Q: What does ML-r²SCAN with HSE06 band edges give for As replacing S (AsS) in SrS<sub>3</sub> (space group P-42<sub>1</sub>m, no. 113) (remark: further charges may be stable)?
A: The transition level above valence band (0/-1) is 1.24 eV.

Task: estimate the ML-r²SCAN+rVV10 with HSE06 band edges result for a Se-on-Cd antisite defect (SeCd) in CdLu<sub>2</sub>Se<sub>4</sub> (space group I-4, no. 82) (remark: further charges may be stable).
Answer: transition level above valence band (0/-1) 1.47 eV

Task: estimate the ML-HSE06 result for N replacing Se (NSe) in GaSe<sub>2</sub> (space group P1, no. 1) (remark: further charges may be stable).
Answer: transition level above valence band (0/-1) 0.50 eV

Task: estimate the ML-r²SCAN with HSE06 band edges result for N replacing O (NO) in Zn<sub>2</sub>WO<sub>4</sub> (space group C2/c, no. 15) (remark: further charges may be stable).
Answer: transition level above valence band (0/-1) 0.06 eV

Task: estimate the ML-r²SCAN with HSE06 band edges result for a N monovacancy (VN) in MgBeGe<sub>2</sub>N<sub>4</sub> (space group I-4, no. 82) (remark: further charges may be stable).
Answer: transition level above valence band (0/-1) 3.30 eV

Task: estimate the ML-DD-RSH-CAM result for F replacing Se (FSe) in InSe (space group R3m, no. 160) (remark: further charges may be stable).
Answer: transition level above valence band (0/-1) 1.15 eV

Task: estimate the ML-r²SCAN with HSE06 band edges result for a Cu monovacancy (VCu) in Mg<sub>4</sub>Cu<sub>2</sub>O<sub>7</sub> (space group P2<sub>1</sub>/c, no. 14) (remark: further charges may be stable).
Answer: transition level above valence band (0/-1) 1.55 eV

Q: What does ML-HSE06 give for Mg replacing In (MgIn) in InAl<sub>3</sub>P<sub>4</sub> (space group P-43m, no. 215) (remark: further charges may be stable)?
A: The transition level above valence band (0/-1) is 0.12 eV.

Task: estimate the ML-DD-RSH-CAM result for Li replacing Ra (LiRa) in RaGeO<sub>3</sub> (space group R-3m, no. 166) (remark: further charges may be stable).
Answer: transition level above valence band (0/-1) 1.64 eV

Q: What does ML-DD-RSH-CAM give for a S monovacancy (VS) in ZnAl<sub>2</sub>S<sub>4</sub> (space group Pnma, no. 62) (remark: further charges may be stable)?
A: The transition level above valence band (0/-1) is 3.79 eV.

Q: What does ML-r²SCAN with HSE06 band edges give for Li on Ge's site in NaLi3GeO4 (space group I41/a) (remark: further charges may be stable)?
A: The transition level above valence band (0/-1) is 2.42 eV.

Q: What does ML-r²SCAN+rVV10 with HSE06 band edges give for a W-on-Te antisite defect (WTe) in W<sub>2</sub>P<sub>4</sub>TeSe<sub>3</sub> (space group Pm, no. 6) (remark: further charges may be stable)?
A: The transition level above valence band (0/-1) is 0.76 eV.